Properties predicted by machine learning for possibly hypothetical materials.

crystal	space group	case	functional	remark	result
RhZn3As3	P6_3/mmc	-	ML-r2SCAN+rVV10	-	absorptive part of the interband relative permittivity at 5 eV 11.1
YCuAuGe2	I-4m2	-	ML-r²SCAN	-	absorptive part of the interband relative permittivity at 1 eV 31.4
Sm3WO6(AlO3)	P6_3	-	ML-r²SCAN	-	largest piezoelectric shear constant d 9.0 pC/N
Zn7Cu5Si3Bi2Ru3	Pm	-	ML-r²SCAN	-	reflectance at the dip 49.6 %
SmNi4N2	I4/mcm	-	ML-r²SCAN	-	resistivity–mean free path product along the best axis 13.3 ×10⁻¹⁶ Ω m²
Fe3ZnN	P6_3/mmc	-	ML-r²SCAN	-	density of states at the Fermi energy 0.548 per eV per atom
trigonal TiTe2(0001)/hexagonal GaN(11-20) stack	-	-	ML-r2SCAN+rVV10	-	minimum distance across the interface d_min 3.05 Å
Sn4GeSe5	I4	-	ML-r2SCAN+rVV10	-	estimated smallest direct band-gap energy E_g,dir 0.37 eV
In2Se2S5	C2/m	-	ML-r2SCAN+rVV10	-	single-crystal elastic constant C44 14.1 GPa
interface between Os(0001) and Ta-terminated Ta2N(10−11)	-	-	ML-r2SCAN+rVV10	this method failed a lab check	work of adhesion (limited to the metal's work of cohesion) 5.4 J m⁻²
Ti3In27Ga4Pd21Pt2	C2/m	-	ML-r²SCAN	-	density 9.4 g/cm^3
HfTeIr6	P4/mmm	-	ML-r²SCAN	-	P-wave velocity V_P 4.85 km/s
Zn3BeS4	I-42m	-	ML-r²SCAN	-	estimated ∂E_g/∂(ln V) -5.06 eV
CaIn2As2	P6_3/mmc	-	ML-r2SCAN+rVV10 shifted to the HSE06 gap	-	photon energy at which the direct absorption coefficient reaches 1 μm⁻¹ 0.87 eV
hexagonal Sc5Si3(10-10)/wurtz-stannite AgCd2GaS4(100) Schottky contact	-	-	ML-r2SCAN+rVV10 with HSE06 band edges	this method failed a lab check	p-type barrier height 1.97 eV
LaScCo2C2	P-4m2	-	ML-r²SCAN	-	mean interband ε″ (800–2500 nm) 30.6
Sc8In4GaSi7Ru20	P4/mmm	-	ML-r²SCAN	-	rms electron group velocity at E_F 3.75 ×10⁵ m/s
IrAu6Zn5	Cmmm	-	ML-r²SCAN	-	absorptive part of the interband relative permittivity at 2 eV 16.4
AgRu2O4	Pnma	-	ML-r²SCAN	-	largest sphere-integrated spin magnetic moment 0.76 μ_B
LaBiCu2O2Se2	P4mm	Li interstitial (Li_i), at the defect's most favorable μ limit	ML-r2SCAN with HSE06 band edges	further charges may be stable	defect formation energy at the valence band maximum (q = 0) 1.96 eV
Pd2FeIr	Fm-3m	-	ML-r²SCAN	-	formation enthalpy with spin-orbit coupling -0.02 eV per atom
MgZnSe2	P3m1	at 300 kelvin	ML-r2SCAN+rVV10	-	frequency at 50% cumulative lattice thermal conductivity 50.6 cm^-1
F-43m TaRuSb(110) on P63/m Si3N4(10-10), fit 2	-	-	ML-r2SCAN+rVV10 with HSE06 band edges	-	conduction-band offset (TaRuSb minus Si3N4) -2.82 eV
Cu5Se3	P21212	-	ML-r2SCAN+rVV10	-	single-crystal elastic constant C11 111 GPa